| Compound | Symmetry | Functional | Remark | Result |
|---|---|---|---|---|
| Ag3Sn on F-terminated diamond(111) | - | ML-r²SCAN with HSE06 band edges | this method failed a lab check | n-SBH 0.8 eV |
| Ba4SbAsO | I4mm, #107 | ML-r²SCAN and r²SCAN+rVV10 | - | electronic contribution to the dielectric constant 7.7 |
| amorphous Nb84Bi16 oxide | - | ML-r²SCAN+rVV10 | a learned potential made the glass | gravimetric density 4.9 g/cm3 |
| ScNiAs | P63mc | ML-r²SCAN | - | predicted energy band gap 0.0 eV |
| V4ZnGa7Al4(001) slab | P2, #3 | ML-r²SCAN | - | surface energy 1.6 J m⁻² |
| film of boron phosphide (111)B on strontium titanate (100) | - | ML-r²SCAN+rVV10 | this method failed a lab check | interface separation energy 2.0 J m⁻² |
| 1L-phosphorene/bismuth(01-12) | - | ML-r²SCAN+rVV10 | - | work of adhesion W_adh for rigid separation 0.4 J m⁻² |
| NaBa3Mg7Y9N16 | P1, #1 | ML-HSE06 | - | predicted energy band gap 2.2 eV |
| Y2Sc7B7N16 | P1, #1 | ML-G0W0 with spin-orbit coupling | - | predicted energy band gap 3.1 eV |
| V5Zn2CoSi4 | C2/m, #12 | ML-r²SCAN | - | predicted energy band gap 0.0 eV |
| SmRh(100) deposited on copper aluminum disulfide (101) | - | ML-r²SCAN+rVV10 with HSE06 band edges | this method failed a lab check; 4f levels left out | n-SBH 1.5 eV |
| Sr2MgIn2 | C2/m | ML-r²SCAN | - | intrinsic resistivity at 300 K 52 μΩ-cm |